Formula	Space group	Functional	Interband imaginary permittivity ε″ at 0.75 eV
Ag4SbAsAu2	No. 12	ML-DFT (r2SCAN)	43
MgCu2Ga3	No. 71	ML-DFT (r2SCAN)	81
Sr8Cu5As4Pd6W	Pmn21	ML-DFT (r2SCAN)	15
Sc3MgIr8	No. 160	ML-DFT (r2SCAN)	72
Mg2Fe3Ni8SbPt5	No. 6	ML-DFT (r2SCAN)	49
Sr2ZnAl	R3m	ML-DFT (r2SCAN)	33
Y6MgGaRh8	No. 2	ML-DFT (r2SCAN)	49
Ca2Y3Mg3In2Sn2Pt6	P4mm	ML-DFT (r2SCAN)	44
CaHfAl2	Pnma	ML-DFT (r2SCAN)	38
Au5SnBi	No. 123	ML-DFT (r2SCAN)	66
YTaIr2Al	No. 119	ML-DFT (r2SCAN)	42
AgZn3	No. 65	ML-DFT (r2SCAN)	29
Li7Bi2Te4Pt2Rh	No. 6	ML-r2SCAN+rVV10	14
Sn2TeS	P63/mmc	ML-DFT (r2SCAN)	3.2
LaNi2As2	No. 12	ML-DFT (r2SCAN)	32
CuNi3Ge2	No. 123	ML-DFT (r2SCAN)	28